Estimates from a network trained on simulations for possibly hypothetical materials:

[ML-r2SCAN] triclinic BiAl₇P₂₄O₇₂ (space group P1̄, no. 2): net magnetic moment μ = 0.000 μ_B/atom
[ML-r2SCAN] monoclinic rubidium iron gallium oxide (Rb₃Fe₂GaO₆) (space group P2₁, no. 4): net magnetic moment μ = 0.000 μ_B/atom